# A fitted model's guesses for known or invented materials (not simulated directly)

With ML-DFT (r2SCAN), we obtain for the (0 1 0) surface plane of orthorhombic Ti6Sr2BaO15 [Ibam] (from the bulk band edges) an ionization energy of 6.1 eV.
Calculations on the (100) surface of SrInNbO5 [C2/c] (from the bulk band edges) with ML-hybrid DFT (HSE06) yield an ionization energy of 7.2 eV.
Calculations on the (0001) surface of CdAl2S4 [R-3m] (from the bulk band edges) with ML-r2SCAN+rVV10 yield an ionization energy of 5.4 eV.
Calculations on the (1 0 1) surface plane of orthorhombic BaRbPO4 [Pnma] (from the bulk band edges) with ML-DFT (r2SCAN) yield an ionization energy of 5.4 eV.